Surrogate-model predictions for possibly hypothetical materials (not calculations).

Task: estimate the ML-r2SCAN+rVV10 result for non-crystalline Ge32Se31Te37 (remark: a learned potential made the glass).
Answer: energy of formation from the elements -0.05 eV per atom

Q: What does ML-r2SCAN give for an isolated Ge impurity in nickel (Ni)?
A: The solution energy referenced to the solute's elemental chemical potential is -0.78 eV.